Machine-learning estimates, not calculations

PtGe2(110)/Fe4N(111) junction; ML-r2SCAN+rVV10; separation work 2.9 J m⁻²
Pd4Se(001)/NaInSe2(10-14) junction; ML-r2SCAN+rVV10 (remark: this method failed a lab check: work of separation); separation work 1.5 J m⁻²
AuSn(0001)/ZrCl2(0001) junction; ML-r2SCAN+rVV10 (remark: this method failed a lab check: work of separation); separation work 0.2 J m⁻²
P312 SrGeTeO6(0001) on P-3m1 MgBr2(0001); ML-r2SCAN+rVV10; separation work 0.3 J m⁻²